Estimates, from a fitted model

# ML-estimated ionization energy [eV]; ML-estimated total thermal conductivity [W/(m K)]; ML-estimated band gap energy [electron volts]; ML-estimated highest phonon frequency [cm^-1]
Na₆TiCo₂S₇, 4.2 1.2 1.55 431
CO₅N₂SnI₃ (#221), 7.2 1.4 2.50 2039
K6InAs3, 2.6 1.0 0.84 225
ErCl₁.₁₇I₁.₈₃, 7.3 1.0 4.18 246
AgCl0.6Br0.4, 6.9 0.67 2.76 127
CuCNO (#160), 6.3 2.1 4.10 2368
NaCs₂Sb, 2.1 0.57 1.00 177
Rb3LuBr3Cl3, 7.0 0.76 6.02 249
SnAs₂H₅Br₃O, 6.4 0.8 2.85 2325
NaDy₂Cl₇, 8.4 0.9 6.12 279
RbPbCl₃, 7.0 0.47 3.19 175
H₅Hf₂IN₆PbS, 6.1 1.6 2.14 2708
H₂CrC₂S₂N₂F₂, 7.3 2.3 2.67 2812
BaMg₂As₂, 4.3 4.9 1.55 272
KAgTe₂, 4.9 7.7 0.60 162
Sc2Si4N6C, 5.7 11 3.88 1055
TeCl₂, 6.6 1.2 2.32 314
C₄Cl₂O₄PtRb₂, 7.0 1.4 3.33 1888
K(NNa3)NNa2, 2.8 3.1 1.00 388
Al₀.₉₆In₀.₀₄N, 6.6 35 5.54 776
Rb₂IrCl₄.₈I₁.₂, 6.4 0.61 1.96 320
Zn1.48Sn0.52N2, 5.7 23 1.42 694
NiPtS₃, 5.7 7.7 0.45 374
NaPbSeF, 4.9 0.9 1.83 270
MgSnAs₂, 5.5 5.6 1.11 300
Zn₀.₉₇Te₀.₁S₁.₉, 6.2 1.9 2.49 437
SrBe₂P₂, 4.2 7.9 1.65 561
Ca₂Ga₂O₅, 6.9 4.4 4.88 760
HgH5CI3N2, 5.8 0.79 2.34 2955
SnH₅CCl₃N₂, 6.8 1.1 3.42 3040
BaMnSF, 4.4 3.1 2.04 317
Ag₃BiS₃, 5.4 0.28 1.57 306